# A fitted model's guesses

Ag2InGaS4 (space group I-4), Mg on Ga's site, in the growth that favours it most
functional: ML-r2SCAN with HSE06 band edges
remark: further charges may be stable
defect formation energy at the valence band maximum (q = 0): 1.18 eV

TaRuSb (space group F-43m), Sn substituting for Sb (Sn_{Sb}), growth conditions giving the lowest defect formation energy
functional: ML-r2SCAN with HSE06 band edges
remark: further charges may be stable
defect formation energy at the valence band maximum (q = 0): 0.87 eV

chalcopyrite BeGeP2, interstitial H (H_{i}), growth conditions giving the lowest defect formation energy
functional: ML-r2SCAN with HSE06 band edges
remark: further charges may be stable
defect formation energy at the valence band maximum (q = 0): 2.53 eV

B6Sb (space group R-3m), Sb vacancy, in the growth that favours it most
functional: ML-r2SCAN with HSE06 band edges
remark: further charges may be stable
defect formation energy at the valence band maximum (q = 0): 4.12 eV

CaSnS2 (space group P2_1/c), Ca vacancy (V_{Ca}), growth conditions giving the lowest defect formation energy
functional: ML-r2SCAN+rVV10 with HSE06 band edges
remark: further charges may be stable
defect formation energy at the valence band maximum (q = 0): 1.41 eV

In2Te2S (space group R3m), S-on-Te antisite (S_{Te}), growth conditions giving the lowest defect formation energy
functional: ML-r2SCAN+rVV10 with HSE06 band edges
remark: further charges may be stable
defect formation energy at the valence band maximum (q = 0): 0.02 eV

GaSb (space group F-43m), Mg substituting for Ga (Mg_{Ga}), growth conditions giving the lowest defect formation energy
functional: ML-r2SCAN+rVV10 with HSE06 band edges
remark: further charges may be stable
defect formation energy at the valence band maximum (q = 0): 0.76 eV

BaO (space group P63/mmc), interstitial O, in the growth that favours it most
functional: ML-r2SCAN with HSE06 band edges
remark: further charges may be stable
defect formation energy at the valence band maximum (q = 0): 1.45 eV

Sr5SeS4 (space group C2/m), interstitial Se (Se_{i}), growth conditions giving the lowest defect formation energy
functional: ML-r2SCAN with HSE06 band edges
remark: further charges may be stable
defect formation energy at the valence band maximum (q = 0): 2.23 eV

AgCuCO3 (space group P21/c), Ce on Ag's site, in the growth that favours it most
functional: ML-r2SCAN with HSE06 band edges
remark: further charges may be stable
defect formation energy at the valence band maximum (q = 0): 4.18 eV

InP (space group F-43m), As substituting for P (As_{P}), growth conditions giving the lowest defect formation energy
functional: ML-r2SCAN+rVV10 with HSE06 band edges
remark: further charges may be stable
defect formation energy at the valence band maximum (q = 0): 0.04 eV

Li2ClF (space group P-4), Br on Cl's site, in the growth that favours it most
functional: ML-r2SCAN+rVV10 with HSE06 band edges
remark: further charges may be stable
defect formation energy at the valence band maximum (q = 0): 0.03 eV

Bi2Mo3O12 (space group P21/c), V on Mo's site, in the growth that favours it most
functional: ML-r2SCAN with HSE06 band edges
remark: further charges may be stable
defect formation energy at the valence band maximum (q = 0): 2.14 eV

Cu2CdSiSe2S2 (space group P-1), S vacancy (V_{S}), growth conditions giving the lowest defect formation energy
functional: ML-r2SCAN+rVV10 with HSE06 band edges
remark: further charges may be stable
defect formation energy at the valence band maximum (q = 0): 1.68 eV

LaZnPO (space group P4/nmm), Cu on La's site, in the growth that favours it most
functional: ML-r2SCAN with HSE06 band edges
remark: further charges may be stable
defect formation energy at the valence band maximum (q = 0): 3.25 eV

NbS3 (space group P-1), Se substituting for S (Se_{S}), growth conditions giving the lowest defect formation energy
functional: ML-r2SCAN+rVV10 with HSE06 band edges
remark: further charges may be stable
defect formation energy at the valence band maximum (q = 0): 0.13 eV

Co2Ge3S3 (space group R-3), O substituting for S (O_{S}), growth conditions giving the lowest defect formation energy
functional: ML-r2SCAN with HSE06 band edges
remark: further charges may be stable
defect formation energy at the valence band maximum (q = 0): 1.43 eV

Cu6Zn3Sn3Se4S8 (space group Cm), substitutional Ho impurity at the Sn site, Δμ at the growth limit of lowest defect ΔHf
functional: ML-r2SCAN with HSE06 band edges
remark: further charges may be stable
defect formation energy at the valence band maximum (q = 0): 1.93 eV

Hf2N2Se (space group P6_3/mmc), Ho substituting for Hf (Ho_{Hf}), growth conditions giving the lowest defect formation energy
functional: ML-r2SCAN with HSE06 band edges
remark: further charges may be stable
defect formation energy at the valence band maximum (q = 0): 1.29 eV

BaW2TeO9 (space group P21), F on Ba's site, in the growth that favours it most
functional: ML-r2SCAN with HSE06 band edges
remark: further charges may be stable
defect formation energy at the valence band maximum (q = 0): 3.22 eV

tin(II) selenide (space group Pnma), Nd dopant on a Sn site, under the most favorable growth conditions for the defect
functional: ML-r2SCAN+rVV10 with HSE06 band edges
remark: further charges may be stable
defect formation energy at the valence band maximum (q = 0): 1.15 eV

MoTeSe (space group Pnma), Te vacancy (V_{Te}), growth conditions giving the lowest defect formation energy
functional: ML-r2SCAN+rVV10 with HSE06 band edges
remark: further charges may be stable
defect formation energy at the valence band maximum (q = 0): 2.05 eV

Tl2Cr2FeCuGe2S8 (space group P21/m), S on Ge's site, in the growth that favours it most
functional: ML-r2SCAN with HSE06 band edges
remark: further charges may be stable
defect formation energy at the valence band maximum (q = 0): 1.81 eV

MoO3 (space group P21/c), Mn on Mo's site, in the growth that favours it most
functional: ML-r2SCAN with HSE06 band edges
remark: further charges may be stable
defect formation energy at the valence band maximum (q = 0): 2.93 eV